amorphous Ta0.58Si0.21Y0.14Ti0.07OxNy (N/(N+O) = 0.06) / ML-HSE06 hybrid DFT (remark: a learned potential made the glass) / predicted gap with tail states 4.18 eV
amorphous Te41Se28Ge22Sb9 / ML-HSE06 hybrid DFT (remark: a learned potential made the glass) / predicted gap without tail states 1.54 eV
amorphous Si75Al14La11 oxynitride with 40% N / ML-HSE06 hybrid DFT (remark: a learned potential made the glass) / predicted gap with tail states 4.38 eV
amorphous Ta0.4Si0.37La0.23OxNy (N/(N+O) = 0.36) / ML-r2SCAN meta-GGA (remark: a learned potential made the glass) / predicted gap with tail states 2.73 eV